Estimated by a model fitted to DFT

According to ML-r2SCAN+rVV10, a cubic BAs(110)/pyrite-type PtAs2(110) stack has a work of separation of 1.99 J/m2.
According to ML-r2SCAN+rVV10, a tetragonal Pt2Si(100)/B1 KI(110) stack (remark: this method failed a lab check: work of separation) has a work of separation of 0.59 J/m2.
According to ML-r2SCAN+rVV10, a tetragonal Ta2Ni(101)/orthorhombic Pt3Ge2(001) stack has a work of separation of 4.53 J/m2.
According to ML-r2SCAN+rVV10, a body-centered cubic Na(111)/hexagonal Ta2AlC(0001) stack has a work of separation of 1.46 J/m2.
At the ML-r2SCAN+rVV10 level, a body-centered cubic K(111)/rhombohedral GeSb2Te4(0001) stack (remark: this method failed a lab check: work of separation) shows a work of separation of 0.92 J/m2.
According to ML-r2SCAN+rVV10, an α-Ta(110)/bcc Cs(100) stack has a work of separation of 0.87 J/m2.
At the ML-r2SCAN+rVV10 level, a cubic BeS(110)/orthorhombic SrCO3(101) stack shows a work of separation of 0.61 J/m2.
According to ML-r2SCAN+rVV10, a film of La(111) on quartz-type SiO2(0001) (remark: this method failed a lab check: a work of adhesion's change between two substrates) has a work of separation of 0.39 J/m2.
According to ML-r2SCAN+rVV10, P4/nmm ZrSiS(001) on R-3m Sb2Te2Se(0001) (remark: this method failed a lab check: work of separation) has a work of separation of 0.31 J/m2.
According to ML-r2SCAN+rVV10, P63/mmc Nb2GaC(0001) on Pm-3n V3Si(111) has a work of separation of 4.31 J/m2.
According to ML-r2SCAN+rVV10, a monoclinic HfZrO4(001) [ferroelectric hafnia (100)]/cubic RbI(100) stack has a work of separation of 0.47 J/m2.
At the ML-r2SCAN+rVV10 level, a fcc Cu(110)/anti-ThCr2Si2-type Gd2BiO2(001) stack shows a work of separation of 2.35 J/m2.